The ML-estimated resistivity of Nb2.03Ge1.97 takes the value 63 μΩ cm.

The ML-estimated resistivity of Sr5Li2Zn9 takes the value 61 μΩ cm.